A fitted model's guesses for real and hypothetical materials (not simulated directly).

BaSi on amorphous ZrO2 | ML-r²SCAN (remark: a learned potential made the glass; this method failed a lab check) | metal gate effective work function: 3.56 eV